Estimated by a model fitted to DFT

{"compound": "Ni(111) on PbO(001) (litharge structure)", "method": "ML-estimated r²SCAN+rVV10", "remark": "this method failed a lab check: a work of adhesion's change between two substrates", "work of separation [J/m²]": 1.13}
{"compound": "Pt(100) (Fm-3m) with a VNi3(112) (I4/mmm) overlayer", "method": "ML-estimated r²SCAN+rVV10", "work of separation [J/m²]": 5.01}
{"compound": "Zn(0001)/rutile-type OsO2(101)", "method": "ML-estimated r²SCAN+rVV10", "remark": "this method has passed no lab check, and failed one on pairs that react", "work of separation [J/m²]": 1.4}
{"compound": "Ni(111)/wolframite-type MgWO4(010)", "method": "ML-estimated r²SCAN+rVV10", "remark": "this method failed a lab check: a work of adhesion's change between two substrates", "work of separation [J/m²]": 0.89}
{"compound": "Pd(111) on Ta3N5(011) (pseudobrookite structure)", "method": "ML-estimated r²SCAN+rVV10", "remark": "this method failed its lab check", "work of separation [J/m²]": 1.83}
{"compound": "Fddd TiGe2(010) on Pnma BaI2(001)", "method": "ML-estimated r²SCAN+rVV10", "remark": "this method failed a lab check: work of separation", "work of separation [J/m²]": 0.62}
{"compound": "ZrH2(101) (I4/mmm) with a TaC(100) (Fm-3m) overlayer", "method": "ML-estimated r²SCAN+rVV10", "work of separation [J/m²]": 1.94}
{"compound": "TaRu(101) (P4/mmm) with a CrO2(101) (P4_2/mnm) overlayer", "method": "ML-estimated r²SCAN+rVV10", "work of separation [J/m²]": 4.03}
{"compound": "ZrB2(10-11) (P6/mmm) with a Mo(110) (Im-3m) overlayer", "method": "ML-estimated r²SCAN+rVV10", "work of separation [J/m²]": 4.72}
{"compound": "K2O(110) (Fm-3m) with a Ta5Si3(110) (I4/mcm) overlayer", "method": "ML-estimated r²SCAN+rVV10", "remark": "this method failed a lab check: work of separation", "work of separation [J/m²]": 2.22}
{"compound": "Pm-3m HfRu(111) on P-3m1 La2O2Se(01-11)", "method": "ML-estimated r²SCAN+rVV10", "remark": "this method failed a lab check: work of separation", "work of separation [J/m²]": 1.82}
{"compound": "Ba3SnO(110) (Pm-3m) with a ZrRh3(110) (Pm-3m) overlayer", "method": "ML-estimated r²SCAN+rVV10", "work of separation [J/m²]": 1.92}
{"compound": "Fm-3m CaS(100) on Fm-3m Na2O(111)", "method": "ML-estimated r²SCAN+rVV10", "work of separation [J/m²]": 0.37}
{"compound": "P-6m2 ZrTe(10-10) on F-43m ZnTe(100)", "method": "ML-estimated r²SCAN+rVV10", "remark": "this method failed a lab check: work of separation", "work of separation [J/m²]": 0.33}
{"compound": "PtO2(010) (Pnnm) with a BaBiO3(10-1) (C2/m) overlayer", "method": "ML-estimated r²SCAN+rVV10", "work of separation [J/m²]": 1.89}
{"compound": "P63/mcm Y5Ge3(10-10) on P-62m SrAs(10-10)", "method": "ML-estimated r²SCAN+rVV10", "remark": "this method failed a lab check: work of separation", "work of separation [J/m²]": 2.4}